Pt (platinum) (Fm$\bar{3}$m, No. 225), single calcium impurity atom by ML-r²SCAN → heat of solution ΔH$_{sol}$ from the pure element -2.30 eV
LaLiO$_{6}$TaY (P$\bar{1}$, No. 2) by ML-HSE06, on the structure from r²SCAN → HSE06 electronic dielectric constant 3.95
amorphous boron gallium oxynitride (B$_{0.73}$Ga$_{0.27}$O$_{1.072}$N$_{0.285}$) by ML-r²SCAN+rVV10 (remark: a learned potential made the glass) → modulus of elasticity in tension 66 GPa
Ca2Ni3ZnAs4 (P-4m2) by ML-r²SCAN → estimated bandgap 0.00 eV